Properties predicted by machine learning for possibly hypothetical materials.

With ML-r²SCAN, we obtain for HfGa3 deposited on AlGaSb2 (001) an interface energy of 0.98 J/m².

With ML-HSE06, we obtain for a-As–Te–Se (30 at.% As, 41 at.% Te and 29 at.% Se) (remark: a learned potential made the glass) a predicted gap without tail states of 1.56 eV.

Calculations on a dilute Co solute in Hf (P6/mmm) with ML-r²SCAN yield a heat of solution from its element of 0.99 eV.

With ML-r2SCAN+rVV10, we obtain for C20H18N4 (P-1, triclinic) a static dielectric constant of 3.99.

With ML-r2SCAN+U, we obtain for Sr4CoTaO8 (Cmmm, orthorhombic) (remark: without LO-TO splitting) a highest zone-center phonon frequency of 835 cm⁻¹.

With ML-r2SCAN with hybrid band edges, we obtain for amorphous Be0.9Bi0.1O1.05 on Ge (remark: a learned potential made the glass; this method failed a lab check) an electron barrier of 2.72 eV.

Calculations on F on S's site in SiSeS (C2/m) with ML-HSE06 (remark: further charges may be stable) yield a transition level above valence band (0/-1) of 2.21 eV.

Calculations on amorphous silicon-boron-carbon (3 at.% Si, 24 at.% B and 73 at.% C, density 2.778 g/cm³) with ML-r2SCAN+rVV10 (remark: a learned potential made the glass) yield a formation energy of 0.52 eV/atom.

Calculations on AgAlSi2P4 (I-42m, tetragonal) with ML-HSE06+D3 yield an electronic permittivity of 9.3.

Calculations on Cr2GeO5 (I41/amd, tetragonal) with ML-r2SCAN+U yield a shear modulus of 88 GPa.

Calculations on the Au (100) [Fm-3m]/Bi2OS2 (001) [P4/nmm] interface with ML-r2SCAN+rVV10 with HSE06 band edges (remark: this method failed a lab check) yield an electron barrier of -0.25 eV.

Calculations on the (0001) surface of HfTe26Pt11 (P63mc, hexagonal) with an ML model of the study of adsorption in HSE06 (starting from r2SCAN's structures) yield an adsorption energy of H by HSE06 of -0.12 eV.

With ML-r²SCAN, we obtain for Ba18In3Ag2IrPt3 (P312, trigonal) a bulk modulus of 17.6 GPa.

With ML-r²SCAN, we obtain for BaTc2O8 (C2/m) a mean electron effective mass of 3.0 electron masses.

Calculations on InSbS4 (C2/m) with ML-r2SCAN+rVV10 yield a mean electron effective mass of 0.50 electron masses.

With ML-r²SCAN, we obtain for Co2Ta2Zn (I4/mmm, tetragonal) a shear modulus of 79 GPa.